crystal	symmetry	case	functional	remark	result
Mg3NiCu2	Cmmm	(011) surface	ML-r2SCAN meta-GGA	-	specific surface energy 1.21 J m⁻²
CsAgMgO2	P-1	-	ML-r²SCAN+rVV10	-	ΔHf -1.64 eV per atom
Ga23S2P23	P3m1	-	ML-HSE06 hybrid DFT	-	estimated bandgap 1.53 eV
Al(001) on V2C(111) (ζ-Fe2N structure)	-	-	ML-r²SCAN+rVV10	this method failed a lab check	work of separation (WoS) 3.20 J m⁻²
Ba(OF)I	Pnma	F vacancy	ML-r²SCAN with HSE06 band edges	further charges may be stable	(+/0) level relative to the valence band maximum 2.92 eV
La3Au deposited on a-ZrO2	-	-	ML-r2SCAN meta-GGA	a learned potential made the glass	unrelaxed work of separation 3.77 J m⁻²
Sc2Si2O7	Fd-3m	H interstitial	an ML model of the study of a defect (r²SCAN, against HSE06's band edges)	further charges may be stable	defect formation energy E_f (EF at midgap, most favorable chemical potentials) 1.81 eV
LiCa3YMg3SeS7	Pm	-	ML-DD-r²SCANH with spin-orbit coupling	-	estimated bandgap 3.90 eV